Machine-learning estimates, not calculations

Formula; Method; Remark; Interfacial work of separation [J m-2]
Fm-3m Co2FeAl (100)/Pm-3m TiRe (100); estimated r²SCAN+rVV10; -; 4.63
P-31m Ta2N (0001)/Fm-3m ScB12 (111); estimated r²SCAN+rVV10; -; 8.92
C2/m NbAs2(001) on P6/mmm ZrB2(0001); estimated r²SCAN+rVV10; -; 3.89
Fm-3m Au (111)/Pbcm TlF (100); estimated r²SCAN+rVV10; this method failed a lab check: work of separation; 0.6
Pb (001) on IrSi (011) (MnP type); estimated r²SCAN+rVV10; this method has passed no lab check, and failed one on pairs that react; 1.5
P4/mbm Hf3Ge2 (110)/P2_1/c La2SiO5 (10-1); estimated r²SCAN+rVV10; this method failed a lab check: work of separation; 1.68
Pnma NiSi (111)/F-43m TaRuSb (100); estimated r²SCAN+rVV10; this method failed a lab check: work of separation; 3.09
F-43m Li2AgSb (100)/P2_1/c Ag2SiS3 (001); estimated r²SCAN+rVV10; -; 1.27
P-42_1m AgYTe2 (001)/P4/mmm K2PtCl4 (201); estimated r²SCAN+rVV10; -; 0.22
R-3m Pt3Te4(0001) on F-43m InAs(110); estimated r²SCAN+rVV10; this method failed a lab check: work of separation; 0.36
Fm-3m SrCl2 (111)/P-3m1 MgO2H2 (0001); estimated r²SCAN+rVV10; -; 0.19
CuAu (101) on MoO2 (010) (tugarinovite type); estimated r²SCAN+rVV10; this method has passed no lab check, and failed one on pairs that react; 0.85
Cmcm VB (010)/Pnma Ir3Si4 (100); estimated r²SCAN+rVV10; -; 4.71
Cmcm ZrSi(111) on Cmcm V2B3(010); estimated r²SCAN+rVV10; -; 3.54
Fm-3m Al(110) on R-3m MgCN2(11-20); estimated r²SCAN+rVV10; this method failed a lab check: work of separation; 0.63
P4/mmm CoPt (100)/Pnma Ni3B (010); estimated r²SCAN+rVV10; -; 4.31